According to ML-r2SCAN+rVV10, a dilute Fe solute in Al [C2/m] has a heat of solution from its element of -0.3 eV.

According to ML-r2SCAN, GaRhNiSc [F-43m] has a plasma frequency of 5.1 eV.

According to ML-HSE06, Rb4AgCl6 [P4/mnc] has a predicted band gap of 1.2 eV.

According to ML-r2SCAN, a neutral oxygen-site vacancy in Ir2Na2K6CsO16 [Pmn2_1] (O-rich limit) has a formation energy of -0.2 eV.

At the ML-r2SCAN level, YCaSe2F [P4/nmm] shows a shear modulus of 24 GPa.

At the ML-r2SCAN level, TaMoRbO6 [Ima2] shows a formation energy of -2.6 eV/atom.

At the ML-r2SCAN level, Cu4AlNbSi [Pnma] shows a plasma frequency of 3.1 eV.

At the ML-r2SCAN level, a (02-21) slab of SrNa2GeS4 [R3c] (from the bulk band edges) shows an ionization potential of 5.0 eV.

At the ML-r2SCAN+rVV10 with HSE06 band edges level, P21/m Zn3Mo2O9(001) on P4/mbm RbAlF4(001) shows a valence offset (film less substrate) of 0.9 eV.

At the ML-HSE06 level, N on Te's site in MgCdTeSe [R3m] (remark: further charges may be stable) shows a transition level above valence band (0/-1) of 0.1 eV.

According to ML-r2SCAN, quasi-harmonic to first order, Au2TiB2 [P4/mbm] has a mean linear thermal expansion at 300 K by r2SCAN of 12 10⁻⁶/K.

According to ML-r2SCAN, Mn2Y2C3 [C2/m] has a mean linear thermal expansion at 300 K of 8 ppm/K.